Machine-learning estimates for known or invented materials.

Task: estimate the ML-DFT-r2SCAN result for the Cs$_{2}$BaSiO$_{4}$(100) surface (P2$_{1}$/c).
Answer: specific surface energy 0.34 J/m²